EuTi3CdO3F10 (I41/amd) by ML-r2SCAN, quasi-harmonic to first order => mean linear thermal expansion at 300 K by r2SCAN 12.2 10⁻⁶/K
Re(0001) on Sn-ended CaSnO3(010) (orthorhombic perovskite structure) by ML-r2SCAN+rVV10 with HSE06 band edges => electron barrier 1.20 eV
Ga(010) on LiGaO2(100) (β-NaFeO2 structure) by ML-r2SCAN+rVV10 (remark: this method failed a lab check) => work of separation 1.57 J/m²
a-In$_{60}$Ge$_{18}$Sb$_{22}$ (at.%) by ML-r2SCAN meta-GGA (remark: a learned potential made the glass) => static dielectric constant 29.8
MnSc$_{2}$Si (P4/mmm, No. 123) by ML-r2SCAN meta-GGA => shear modulus 53 GPa
FeO$_{8}$Ra$_{4}$Sb (Cmmm, No. 65) by ML-r2SCAN+U => hole mass 4.6 m_e
La$_{4}$Al$_{2}$IrRh intermetallic (P4/mmm, No. 123) by ML-r2SCAN meta-GGA => plasma energy in r2SCAN 3.33 eV
CaBr2·6H2O (P321), H vacancy by ML-r2SCAN+rVV10 with HSE06 band edges (remark: further charges may be stable) => transition level above valence band (0/-1) 1.29 eV